Estimates for ideal, clean interfaces

cubic TaN(100)/CaPtO<sub>3</sub>(011) junction | surrogate r2SCAN+rVV10 (remark: this method failed a lab check: work of separation) | W<sub>sep</sub> 3.5 J/m2
NdSe(100)/MoSe<sub>2</sub>(0001) junction | surrogate r2SCAN+rVV10 (remark: this method failed a lab check: work of separation) | W<sub>sep</sub> 0.6 J/m2
Ge(100)/NdOCl(001) junction | surrogate r2SCAN+rVV10 | W<sub>sep</sub> 0.4 J/m2
Pt(110)/CaZrO<sub>3</sub>(100) junction | surrogate r2SCAN+rVV10 (remark: this method failed a lab check: work of separation) | W<sub>sep</sub> 2 J/m2